Output of a DFT surrogate for real and hypothetical materials

We ran ML-DD-RSH-CAM on a V_Ge center in RaGaGeH (#156) (remark: further charges may be stable) and found that its acceptor ionization energy (0/−) is 0.57 eV. We ran ML-r2SCAN+U on BaYF₇ (#14) and found that its shear elastic modulus is 20.7 GPa. We ran ML-r2SCAN with HSE06 band edges on a V_Te center in zinc telluride (#58) (in the growth that favours it most) (remark: further charges may be stable) and found that its formation energy with the Fermi level at midgap is 2.26 eV. We ran ML-r2SCAN with HSE06 band edges on C on As's site in Mg2CdAs2 (Ibca) (remark: further charges may be stable) and found that its transition level ε(+/0) measured from the VBM is 0.01 eV.